Estimates for ideal, clean interfaces

film of orthorhombic Pd3Te2(010) on cubic ZnS(110) by ML-r2SCAN+rVV10 (remark: this method failed a lab check: work of separation) -> separation work 0.66 J m⁻²
film of orthorhombic Pd7Se4(010) on trigonal Ag2BaS2(10-11) by ML-r2SCAN+rVV10 (remark: this method failed a lab check: work of separation) -> separation work 1.18 J m⁻²
film of orthorhombic Cu3Sn(100) on orthorhombic Ta3N5(001) by ML-r2SCAN+rVV10 (remark: this method failed a lab check: work of separation) -> separation work 1.3 J m⁻²
R-3m La2GeI2(0001) on I-42d CuAlS2(110) by ML-r2SCAN+rVV10 -> separation work 0.21 J m⁻²